crystal	space group	case	theory	remark	result
Zr3MnO	Pm-3m	(211) surface	ML-r²SCAN+rVV10	-	surface energy 2.0 J/m²
TaPd$_{2}$Pt	#119	-	ML-r²SCAN	-	predicted bandgap 0.0 eV
non-crystalline C-H-Si-N (28 at.% H, 11 at.% Si and 4 at.% N, balance C, 2.228 g/cm3)	-	-	ML-r²SCAN+rVV10	a learned potential made the glass	energy of formation 0.2 eV/atom
Tl4La3CeS8	P-1	-	ML-r²SCAN+rVV10	-	average electron effective mass 7 mₑ
PdAuSn2	P-3m1	-	ML-r²SCAN	-	plasma energy 7.0 eV
CsMgAlF$_{6}$	#74	-	ML-r²SCAN	-	heat of formation -3.8 eV/atom
AuAl2 on GaAs(001)	-	-	ML-r²SCAN	-	γ$_{int}$ 0.9 J/m²
erbium oxysulphide	#139	(001)-oriented surface	ML-r²SCAN	-	surface energy 1.0 J/m²